Estimated by a model fitted to DFT

ML-HSE gives the Y-Ca pair (Y_{Hf}–Ca_{Zr}) in HfO4Zr (space group Pc) (alloy with ordered site occupancy) (remark: shallow levels aren't counted) a (0/1-) charge transition level above the VBM of 0.92 eV. ML-estimated HSE gives the Zr-Mg pair (Zr_{C}–Mg_{Si}) in 4H-CSi (remark: shallow levels aren't counted) a (1-/2-) charge transition level above the VBM of 2.87 eV. ML-estimated HSE predicts that the Co-vacancy pair (Co_{i}–Vac_{O}) in monoclinic Ga2O3 (remark: shallow levels aren't counted) has a (4+/3+) charge transition level above the VBM of 1.75 eV. estimated HSE predicts that the Te-As pair (Te_{N}–As_{N}) in 2H-AlN (remark: shallow levels aren't counted) has a (2+/1+) charge transition level above the VBM of 1.23 eV. ML-HSE predicts that the Nb-Nb pair (Nb_{Hf}–Nb_{Hf}) in monoclinic HfO2 (space group P21/c) (remark: shallow levels aren't counted) has a (1-/2-) charge transition level above the VBM of 4.8 eV. estimated HSE predicts that the N-Li pair (N_{Si}–Li_{Si}) in diamond cubic Si (space group Fd-3m) (remark: shallow levels aren't counted) has a (1+/0) charge transition level above the VBM of 0.01 eV. estimated HSE gives P on Si's site next to interstitial Na in α-quartz SiO2 (space group P3221) (remark: shallow levels aren't counted) a (0/2-) charge transition level above the VBM of 7.5 eV. ML-predicted HSE predicts that Mg on Si's site next to interstitial Be in ZrSiO4 (space group I41/amd) (remark: shallow levels aren't counted) has a (2+/1+) charge transition level above the VBM of 0.66 eV.